# A fitted model's guesses (not simulated directly)

Ba3Ge2As4 in P2_1/c, No. 14, Sn_As, at the chemical potential limit most favorable to the defect
functional: ML-r2SCAN with HSE06 band edges
remark: further charges may be stable
ΔHf (EF = E_VBM + Eg/2): 1.10 eV

Tl2Rh2NpS6 in C2/m, No. 12, Mn_Rh, at the chemical potential limit most favorable to the defect
functional: ML-r2SCAN+rVV10 with HSE06 band edges
remark: further charges may be stable
ΔHf (EF = E_VBM + Eg/2): 0.17 eV

MgGeO3 in C2/c, No. 15, Mg_Ge, at the chemical potential limit most favorable to the defect
functional: ML-r2SCAN with HSE06 band edges
remark: further charges may be stable
ΔHf (EF = E_VBM + Eg/2): 3.00 eV

Sr2PaP3 in Immm, No. 71, P_i, at the chemical potential limit most favorable to the defect
functional: ML-r2SCAN+rVV10 with HSE06 band edges
remark: further charges may be stable
ΔHf (EF = E_VBM + Eg/2): 1.55 eV

Cs3KCr2O8 in P-3m1, P on Cr's site, in the growth that favours it most
functional: ML-r2SCAN with HSE06 band edges
remark: further charges may be stable
ΔHf (EF = E_VBM + Eg/2): 0.91 eV

SrRh2Si9 in C2/c, interstitial Rh, in the growth that favours it most
functional: ML-r2SCAN+rVV10 with HSE06 band edges
remark: further charges may be stable
ΔHf (EF = E_VBM + Eg/2): 2.15 eV

ordered Cs0.5Rb0.5Pb in I4_1/acd, No. 142, Va_Rb, at the chemical potential limit most favorable to the defect
functional: ML-r2SCAN with HSE06 band edges
remark: further charges may be stable
ΔHf (EF = E_VBM + Eg/2): 0.26 eV

MgBeSn2P4 in I-4, No. 82, Ca_P, at the chemical potential limit most favorable to the defect
functional: ML-r2SCAN with HSE06 band edges
remark: further charges may be stable
ΔHf (EF = E_VBM + Eg/2): 2.80 eV

BaHfV2O8 in P-3m1, No. 164, Na_i
functional: an ML model of the study of a defect (r2SCAN, against HSE06's band edges)
remark: further charges may be stable
defect formation energy at mid-gap under the most favorable growth conditions: -0.67 eV

SiTe2 in I-42d, Sb on Te's site
functional: an ML model of the study of a defect (r2SCAN+rVV10, against HSE06's band edges)
remark: further charges may be stable
defect formation energy at mid-gap under the most favorable growth conditions: 1.05 eV

BiVO4 in I4_1/amd, No. 141, Ni_V, at the chemical potential limit most favorable to the defect
functional: ML-r2SCAN with HSE06 band edges
remark: further charges may be stable
ΔHf (EF = E_VBM + Eg/2): 1.94 eV

GaSb in P6_3mc, No. 186, Te_Sb, at the chemical potential limit most favorable to the defect
functional: ML-r2SCAN+rVV10 with HSE06 band edges
remark: further charges may be stable
ΔHf (EF = E_VBM + Eg/2): 0.62 eV

Mg4Te3Br2 in I-4m2, Se on Br's site, in the growth that favours it most
functional: ML-r2SCAN+rVV10 with HSE06 band edges
remark: further charges may be stable
ΔHf (EF = E_VBM + Eg/2): 0.49 eV

Be4Si4SbAs7 in P1, No. 1, H_i
functional: an ML model of the study of a defect (r2SCAN, against HSE06's band edges)
remark: further charges may be stable
defect formation energy at mid-gap under the most favorable growth conditions: 1.93 eV

CdSnP2 in I-42d, No. 122, Yb_Cd, at the chemical potential limit most favorable to the defect
functional: ML-r2SCAN with HSE06 band edges
remark: further charges may be stable
ΔHf (EF = E_VBM + Eg/2): 1.27 eV

SrIn2As2 in P2_1/m, No. 11, C_As, at the chemical potential limit most favorable to the defect
functional: ML-r2SCAN+rVV10 with HSE06 band edges
remark: further charges may be stable
ΔHf (EF = E_VBM + Eg/2): 2.51 eV

orthorhombic perovskite BaTiO3, Cl_i
functional: an ML model of the study of a defect (r2SCAN, against HSE06's band edges)
remark: further charges may be stable
defect formation energy at mid-gap under the most favorable growth conditions: 6.30 eV

Ba2MgWO6 in P21/c, Mg vacancy, in the growth that favours it most
functional: ML-r2SCAN with HSE06 band edges
remark: further charges may be stable
ΔHf (EF = E_VBM + Eg/2): 1.26 eV

BaSi4O9 in P321, Mn on Si's site, in the growth that favours it most
functional: ML-r2SCAN with HSE06 band edges
remark: further charges may be stable
ΔHf (EF = E_VBM + Eg/2): 0.79 eV

Ca2MgO3 in P-3m1, No. 164, Ir_Mg
functional: an ML model of the study of a defect (r2SCAN, against HSE06's band edges, with one trapped carrier's self-interaction removed)
remark: further charges may be stable
defect formation energy at mid-gap under the most favorable growth conditions: 1.28 eV

ordered Sn0.25Ge0.5Si0.25 in I-42d, No. 122, Sb_Ge
functional: an ML model of the study of a defect (r2SCAN, against HSE06's band edges)
remark: further charges may be stable
defect formation energy at mid-gap under the most favorable growth conditions: 0.83 eV

ZnB12C2 in Imma, No. 74, Va_B, at the chemical potential limit most favorable to the defect
functional: ML-r2SCAN with HSE06 band edges
remark: further charges may be stable
ΔHf (EF = E_VBM + Eg/2): 2.32 eV

LiZn2GaGe2O8 in R3m, No. 160, Al_Ga, at the chemical potential limit most favorable to the defect
functional: ML-r2SCAN with HSE06 band edges
remark: further charges may be stable
ΔHf (EF = E_VBM + Eg/2): 0.01 eV

RuSi2O6 in C2, No. 5, Li_i
functional: an ML model of the study of a defect (r2SCAN, against HSE06's band edges)
remark: further charges may be stable
defect formation energy at mid-gap under the most favorable growth conditions: 0.41 eV

Cu2HgSiTe3Se in Cm, No. 8, Lu_Hg, at the chemical potential limit most favorable to the defect
functional: ML-r2SCAN+rVV10 with HSE06 band edges
remark: further charges may be stable
ΔHf (EF = E_VBM + Eg/2): 1.68 eV

ScAsS3 in Pnma, No. 62, Ge_As, at the chemical potential limit most favorable to the defect
functional: ML-r2SCAN+rVV10 with HSE06 band edges
remark: further charges may be stable
ΔHf (EF = E_VBM + Eg/2): 0.63 eV

Ba2VN3 in Cmce, K on Ba's site, in the growth that favours it most
functional: ML-r2SCAN with HSE06 band edges
remark: further charges may be stable
ΔHf (EF = E_VBM + Eg/2): 0.38 eV

Cd2SnSiP4 in I-4, Si vacancy, in the growth that favours it most
functional: ML-r2SCAN with HSE06 band edges
remark: further charges may be stable
ΔHf (EF = E_VBM + Eg/2): 1.52 eV

GaP in F-43m, No. 216, Ga_i, at the chemical potential limit most favorable to the defect
functional: ML-r2SCAN+rVV10 with HSE06 band edges
remark: further charges may be stable
ΔHf (EF = E_VBM + Eg/2): 3.41 eV

BaMg3(CO3)4 in R32, No. 155, Li_Mg, at the chemical potential limit most favorable to the defect
functional: ML-r2SCAN with HSE06 band edges
remark: further charges may be stable
ΔHf (EF = E_VBM + Eg/2): -0.75 eV

CuBC4N4 in P-43m, No. 215, H_i
functional: an ML model of the study of a defect (r2SCAN, against HSE06's band edges)
remark: further charges may be stable
defect formation energy at mid-gap under the most favorable growth conditions: 1.65 eV

PtS2 in P-3m1, No. 164, Va_S, at the chemical potential limit most favorable to the defect
functional: ML-r2SCAN+rVV10 with HSE06 band edges
remark: further charges may be stable
ΔHf (EF = E_VBM + Eg/2): 1.78 eV